Crystal & Functional & Remark & Work of separation per unit area [J/m^2] \\
\hline
Mg$_{2}$Si (111) covered by InGaO$_{3}$ (0001) & ML-r2SCAN+rVV10 & this method failed a lab check & 1.5 \\
KCl (100) covered by Sn (100) & ML-r2SCAN+rVV10 & this method failed a lab check & 0.3 \\